ML-r2SCAN with HSE06's shift gives amorphous B82La18 oxide (remark: a learned potential made the glass; this method failed a lab check) a predicted Tauc band gap of 6.79 eV.
ML-r2SCAN with HSE06's shift predicts that amorphous Hf88Zr7Al5 oxide (remark: a learned potential made the glass; this method failed a lab check) has a predicted Tauc band gap of 5.42 eV.
ML-r2SCAN with HSE06's shift predicts that amorphous Zr0.08Te0.34S0.58 (remark: a learned potential made the glass; this method failed a lab check) has a predicted Tauc band gap of 0.94 eV.
ML-r2SCAN with HSE06's shift predicts that amorphous As52Ga48 (remark: a learned potential made the glass; this method failed a lab check) has a predicted Tauc band gap of 1.07 eV.